Machine-learning estimates, not calculations

Calculations on cubic BaNbO3(100) deposited on cubic Nb3Au(100) with ML-r2SCAN+rVV10 yield an interfacial work of separation of 2.64 J/m².

With ML-r2SCAN+rVV10, we obtain for Na(110)/fluorite-type NiSi2(111) (remark: this method has passed no lab check, and failed one on pairs that react) an interfacial work of separation of 1.46 J/m².

With ML-r2SCAN+rVV10, we obtain for tetragonal Zr3GeO8(001) deposited on orthorhombic CdP2(010) an interfacial work of separation of 0.65 J/m².

Calculations on orthorhombic NiGe(001) deposited on cubic Sr3SnO(100) with ML-r2SCAN+rVV10 yield an interfacial work of separation of 1.83 J/m².